1. KZnAl2P3 [C2]: ML-DFT (r2SCAN) r2SCAN-BTE orientationally averaged lattice thermal conductivity at 300 K in the isotopically pure limit 2.98 W/m·K
2. cubic In2 Mg1 S4 [Fd-3m]: ML-DFT (r2SCAN) r2SCAN-BTE orientationally averaged lattice thermal conductivity at 300 K in the isotopically pure limit 6.6 W/m·K
3. α-GaF3, evaluated at temperature T = 300 K: ML-r²SCAN+U k_L (no isotope scattering) 12.4 W/m·K
4. tetragonal F4 Mg1 Na2 [P4122], temperature: 300: ML-r²SCAN+rVV10 r2SCAN-BTE orientationally averaged lattice thermal conductivity at 300 K in the isotopically pure limit 3.9 W/m·K